Br in Ir at 750 K by ML-r2SCAN meta-GGA -> grain boundary segregation free energy -1.75 eV
S in Ta at 850 K by ML-r2SCAN meta-GGA -> grain boundary segregation free energy -2.30 eV
Pd-doped Ta at 400 K by ML-r2SCAN meta-GGA -> grain boundary segregation free energy -0.57 eV
Hg-doped Rh at 750 K by ML-r2SCAN meta-GGA -> grain boundary segregation free energy -0.69 eV
Tc-doped Ta at 750 K by ML-r2SCAN meta-GGA -> grain boundary segregation free energy -0.18 eV
Sc-doped Cu at 900 K by ML-r2SCAN meta-GGA -> grain boundary segregation free energy -0.78 eV
Re-doped Al at 700 K by ML-r2SCAN meta-GGA -> grain boundary segregation free energy -0.29 eV
C-doped Ru at 650 K by ML-r2SCAN meta-GGA -> grain boundary segregation free energy -1.07 eV
La-doped Ni at 650 K by ML-r2SCAN meta-GGA -> grain boundary segregation free energy -2.20 eV
Y-doped Ir at 550 K by ML-r2SCAN meta-GGA -> grain boundary segregation free energy -1.48 eV
Sn-doped Cu at 800 K by ML-r2SCAN meta-GGA -> grain boundary segregation free energy -0.60 eV
Ge-doped Cu at 450 K by ML-r2SCAN meta-GGA -> grain boundary segregation free energy -0.40 eV
Os-doped W at 400 K by ML-r2SCAN meta-GGA -> grain boundary segregation free energy -1.25 eV
Sr-doped Ti at 900 K by ML-r2SCAN meta-GGA -> grain boundary segregation free energy -0.46 eV
Cd-doped Pd at 550 K by ML-r2SCAN meta-GGA -> grain boundary segregation free energy -0.15 eV
In-doped Au at 600 K by ML-r2SCAN meta-GGA -> grain boundary segregation free energy -0.25 eV